Machine-learning estimates, not calculations

estimated HSE06 run on alpha-Al2O3, complex of Ba in place of one Al atom and Zn on the Al site finished: energy lowering upon pairing, Ba_Al(-1) + Zn_Al(-1) → Ba_Al–Zn_Al(-2) = -0.36 eV
ML-estimated r2SCAN run on HfO2 (space group P21/c), +1 state of vacancy-assisted N on O sites (with V_O), monoclinic finished: rate-limiting migration barrier = 2.26 eV
ML-estimated r2SCAN run on SiC (space group F-43m), Ta hopping via vacancies, 3C, on C's site, paired with a vacancy of C, charge 0 finished: rate-limiting migration barrier = 5.43 eV
estimated HSE06 run on monoclinic ZrO2 (space group P21/c), In_Zr-Ti_Zr pair finished: binding energy (positive if they attract) (In_Zr(0) + Ti_Zr(0) → In_Zr–Ti_Zr(0)) = 0.22 eV
ML-estimated HSE06 run on wurtzite GaN, nearest-neighbour pair of substitutional Sr on the Ga site and Ni at an interstitial site (remark: shallow levels aren't counted) finished: ε(+1/0) referenced to the valence band edge = 1.47 eV